Machine-learning estimates for possibly hypothetical materials (not simulated directly)

ML-DFT (r2SCAN) run on Ag₃SSe (#155) finished: bandgap calculated with spin–orbit coupling (SOC) = 0.0 eV
ML-DFT (r2SCAN) run on Mg₂MoGa₇ (#115) finished: bandgap calculated with spin–orbit coupling (SOC) = 0.0 eV
ML-GW (G0W0@r2SCAN) run on potassium pentafluoromanganate(III) (K₂MnF₅) (#123) finished: bandgap calculated with spin–orbit coupling (SOC) = 5.8 eV
ML-r2SCAN+rVV10 run on GeSe (Fm-3m) finished: bandgap calculated with spin–orbit coupling (SOC) = 0.1 eV